Compound & Space group & Case & Method & Remark & Result \\
\hline
film of MgB$_9$N(0001) (R$\bar{3}$m) on SrO(100) (Fm$\bar{3}$m) & - & - & ML-r2SCAN+rVV10 with HSE06 band edges & - & valence offset (film less substrate) 2.30 eV \\
CsF$_{10}$Sc$_3$ (211) surface & Pmma, #51 & from the bulk band edges & ML-DFT (r2SCAN) & - & ionization potential 9.47 eV \\
CuLuO$_8$W$_2$ & P2/c, #13 & - & ML-DFT (r2SCAN) & - & hole mass 3.23 m_e \\
AlH$_4$NNa$_4$ & P$\bar{1}$, #2 & - & ML-r2SCAN+rVV10 & - & shear modulus 15.2 GPa \\
AlCu$_3$Hg$_2$Se$_7$Sn & Amm2, #38 & Cu–Sn antisite pair, charge: 0 & ML-DFT (r2SCAN) & - & energy to exchange two nearby atoms 1.16 eV \\
amorphous In98Nb2 oxide & - & - & ML-r2SCAN+rVV10 & a learned potential made the glass & formation energy -1.80 eV/atom \\
InIrY & P$\bar{6}$2m, #189 & - & ML-DFT (PBEsol) & - & resistivity at 300 K 61 μΩ cm \\
β-Al$_{0.25}$In$_{0.25}$Ga$_{1.5}$O$_3$/β-Al$_{0.75}$Ga$_{1.25}$O$_3$ on β-Al$_{1.5}$In$_{0.5}$O$_3$(001) & - & - & an ML model of a dielectric-dependent hybrid with spin–orbit coupling & this method failed a lab check & electron barrier from the first layer into the second 0.62 eV \\
SrZr0.75Hf0.25O3/Ba0.5Pb0.5Hf0.5Ti0.5O3 on BaSnO3(001) & - & - & an ML model of a dielectric-dependent hybrid with spin–orbit coupling & this method failed a lab check & hole barrier from the first layer into the second -0.95 eV \\
amorphous TiZrO4 on GaAs & - & - & ML-r2SCAN with hybrid band edges & a learned potential made the glass; this method failed a lab check & electron barrier 0.92 eV \\
Hf$_2$MgO$_5$ & Cmcm, #63 & Al substitutional on Hf (Al$_{Hf}$), growth conditions giving the lowest defect formation energy & ML-r2SCAN with HSE06 band edges & further charges may be stable & formation energy with Fermi level in mid gap 0.84 eV \\
HfO$_2$–crystalline W$_3$Au interface & - & - & ML-DFT (r2SCAN) & a learned potential made the glass & unrelaxed work of separation 2.71 J/m² \\
Al$_2$Ca$_3$Co$_9$Mn$_2$Si$_6$ & I4mm, #107 & - & ML-DFT (r2SCAN) & - & formation energy -0.45 eV per atom \\
C$_6$SbSc$_2$Y$_5$ & R3m, #160 & - & ML-DFT (r2SCAN) & - & formation energy -0.53 eV per atom \\
ZnS/Zn$_{0.0625}$Mg$_{0.9375}$S$_{0.5}$Se$_{0.5}$ on GaAs(001) & - & - & ML-HSE06 with spin–orbit coupling & this method failed a lab check & hole barrier from the first layer into the second 0.52 eV \\
AgRbS$_3$Sn & Cmcm, #63 & - & ML-r2SCAN+rVV10 & - & mean electron effective mass 0.28 electron masses \\
O$_7$Sr$_3$TiW & Imm2, #44 & - & ML-r2SCAN+U & - & plasma frequency 2.31 eV \\
NY & Fm$\bar{3}$m, #225 & N vacancy hopping, ion charge: -3, path: the easiest & ML-r2SCAN on a learned potential's paths & - & migration barrier 2.63 eV \\
AsCa$_4$OP (010) surface & Cmcm, #63 & from the bulk band edges & ML-hybrid DFT (HSE06) & - & ionization potential 3.42 eV \\
amorphous SiO$_2$/HfO$_2$ stack with an oxide layer whose cations are 50% barium and 50% sodium & - & - & ML-DFT (r2SCAN) & a learned potential made the glass; this method failed a lab check; the HfO2 is largely crystalline & threshold shift -1.499 V \\
K2NaPO4 & P213 & - & ML-hybrid DFT (HSE06) & - & predicted band gap 6.01 eV \\
WO$_3$(001) with a CuZn(110) overlayer & - & - & ML-r2SCAN+rVV10 with HSE06 band edges & - & electron barrier 0.22 eV \\
Ag$_4$CaTe$_3$ & P4/mmm, #123 & - & ML-r2SCAN+rVV10 & without LO-TO splitting & highest zone-center phonon frequency 164 cm⁻¹ \\
AlGa7Pd2Rh14 & P42/mnm & - & ML-DFT (r2SCAN) & - & formation energy -0.52 eV per atom \\
La$_3$O$_7$Ta & C222$_1$, #20 & - & ML-DFT (r2SCAN) & - & hole mass 2.48 m_e \\
glassy Bi$_2$O$_3$-WO$_3$ (molar ratio 35.1:64.9) & - & - & ML-r2SCAN+rVV10 & a learned potential made the glass & density 7.24 g/cm³ \\
film of PbZrO$_3$(011) (Pbam) on Ga$_2$O$_3$(100) (C2/m) & - & - & ML-r2SCAN+rVV10 with HSE06 band edges & - & valence offset (film less substrate) 1.12 eV \\
CuMgAlTe3 & Pm & - & ML-hybrid DFT (HSE06) & - & predicted band gap 1.73 eV \\
CoFeMoNbSi$_2$ (120) surface & Pmn2$_1$, #31 & - & ML-RPBE & - & adsorption energy of H by RPBE -0.79 eV \\
Cu(110) (Fm$\bar{3}$m) on a MgS(100) (Fm$\bar{3}$m) substrate & - & - & ML-r2SCAN+rVV10 with HSE06 band edges & this method failed a lab check & electron barrier 1.13 eV \\
amorphous Sb15Te62S23 & - & - & ML-r2SCAN with HSE06's shift & a learned potential made the glass; this method failed a lab check & predicted Tauc gap 0.61 eV \\
Ca$_{14}$NiO$_{16}$Zn & P4/mmm, #123 & - & ML-hybrid DFT (HSE06) & - & predicted band gap 4.75 eV \\